Estimates, from a fitted model

Table. ML-estimated index n.
K2MoO6H4, 1.6
tetragonal Sr0.65Ba1.35CoO2Cu2S2 (I4/mmm), 2.6
Tl2CdH6F2, 1.9
Sc2Tl3Nb2Br3O20, 2.0
triclinic Ca2ZnP2H4O9.8S0.2 (P-1), 1.7
NO2AsF6, 1.4
Ba3GeBi2O8, 2.1
scandium magnesium nickel fluoride (ScMg2Ni2F11), 1.5